1. K$_2$NaInP$_2$ (space group Ibam), at a temperature of 300 K: ML-r2SCAN+rVV10 median lifetime of the phonons responsible for heat conduction 10.2 ps
2. Pb$_3$Ce$_2$Si$_3$S$_{12}$ (space group Pmc2$_1$): ML-r2SCAN shifted to the HSE06 gap direct-transition absorption onset at α = 1 × 10⁴ cm⁻¹ 3.24 eV